Machine-learning estimates, not calculations

periclase (MgO), Nb substituting for Mg immediately neighbouring Cr at an interstitial site / estimated HSE06 (remark: shallow levels aren't counted) / (+2/+1) level measured from the valence band maximum: 4.23 eV
anatase TiO2, C_Ti-P_O complex / surrogate HSE06 (remark: shallow levels aren't counted) / (+5/+3) level measured from the valence band maximum: 2.61 eV
h-BN, vacant N site next to a K atom at an interstitial site / surrogate HSE06 (remark: shallow levels aren't counted) / transition level above valence band (0/-1): 5.42 eV
wurtzite AlN (space group P63mc), Sr at a site normally held by Al in the first coordination shell of interstitial Cr / estimated HSE06 (remark: shallow levels aren't counted) / E(0/-1) − E_VBM: 4.45 eV